Calculated results with some random noise added

Task: estimate the approximate r2SCAN result for Ga_int with charge +1 in bixbyite Y2O3.
Answer: migration barrier (in all three dimensions) 0.22 eV

Q: What does approximate r2SCAN give for Ru_i [+1] in Y3Al5O12 (garnet, unpaired electrons: 1)?
A: The energy barrier for diffusion (excluding formation) (along [1 1 1]) is 1.31 eV.

Q: What does approximate HSE06 give for Sn migration by the interstitial mechanism in CaF2 in Fm-3m (fluorite-type, charge +2) (remark: r2SCAN's barrier changed by -0.37 eV from the smaller supercell to the larger, so it may not be converged in the cell's size)?
A: The migration enthalpy (in all three dimensions) is 2.57 eV.

Q: What does approximate HSE06 give for Pt_i with charge 0 in zinc-blende GaAs?
A: The migration barrier (in all three dimensions) is 0.58 eV.